Properties predicted by machine learning for real and hypothetical materials (not calculations):

formula	space group	case	theory	remark	ε(+/0) − E$_v$ [eV]
Sr2GeO4	Pna21	interstitial O	ML-r²SCAN with HSE06 band edges	further charges may be stable	1.07
Ba$_2$GeO$_4$	Pna2$_1$	$\mathrm{Cl_{O}}$	ML-r²SCAN with HSE06 band edges	further charges may be stable	4.17
BaSb$_2$O$_6$	P-31m	$\mathrm{K_{Ba}}$	ML-DD-RSH-CAM	further charges may be stable	1.71
CuMg$_2$AlSe$_4$	I-42m	$\mathrm{Tb_{Mg}}$	ML-r²SCAN with HSE06 band edges	further charges may be stable; 4f levels left out	2.44
SnSiS4	I-4	S on Si's site	ML-DFT-HSE06	further charges may be stable	1.25
ZnGeAsP	Cc	vanadium on the Ge site	ML-DFT-HSE06	further charges may be stable	0.01
Ba$_3$Ca$_7$HBrO$_{10}$	P6$_3$mc	$\mathrm{N_{O}}$	ML-r²SCAN with HSE06 band edges	further charges may be stable	1.15
Ba$_2$GaNbO$_6$	Fm-3m	$\mathrm{La_{Ba}}$	ML-DFT-HSE06	further charges may be stable	4.21
LaMg2CrN4	Pmn21	La vacancy	ML-DD-RSH-CAM	further charges may be stable	0.94
Na$_4$Sr$_2$Mg$_3$Cd$_2$As$_6$	Fmm2	$\mathrm{v_{As}}$	ML-DFT-HSE06	further charges may be stable	1.27
Gd$_2$MoH$_4$S$_2$O	R3m	$\mathrm{F_{O}}$	ML-r²SCAN+rVV10 with HSE06 band edges	further charges may be stable	1.28
V$_2$O$_5$	Pmmn	$\mathrm{Al_{O}}$	ML-DFT-HSE06	further charges may be stable	2.70
IrPd2O6	R3m	Fe on Ir's site	ML-DFT-HSE06	further charges may be stable	0.19
SrTaCl$_7$	P2$_1$/m	$\mathrm{v_{Cl}}$	ML-r²SCAN with HSE06 band edges	further charges may be stable	2.94
BaSc$_2$Te$_4$	Pnma	$\mathrm{F_{Te}}$	ML-DFT-HSE06	further charges may be stable	1.02
Cr$_2$S$_3$	P2$_1$/m	$\mathrm{P_{Cr}}$	ML-DFT-HSE06	further charges may be stable	0.92
TiF$_4$	Fdd2	$\mathrm{Ti_{i}}$	ML-DFT-HSE06	further charges may be stable	6.05
BaTiNb4O13	Cmcm	O vacancy	ML-DD-RSH-CAM	further charges may be stable	4.65
InGa$_7$O$_{12}$	P-1	vanadium on the Ga site	ML-DFT-HSE06	further charges may be stable	2.72
KAsSe$_2$	Pbca	$\mathrm{K_{i}}$	ML-DD-RSH-CAM	further charges may be stable	1.79
GeTe2	P21/c	F on Te's site	ML-r²SCAN+rVV10 with HSE06 band edges	further charges may be stable	0.39
BiSe$_2$	C2/m	$\mathrm{Br_{Se}}$	ML-DFT-HSE06	further charges may be stable	1.07
La2Si2O7	P-1	C on O's site	ML-r²SCAN with HSE06 band edges	further charges may be stable	3.32
Cu$_2$InAlS$_4$	I-42m	$\mathrm{Ti_{Al}}$	ML-DFT-HSE06	further charges may be stable	0.77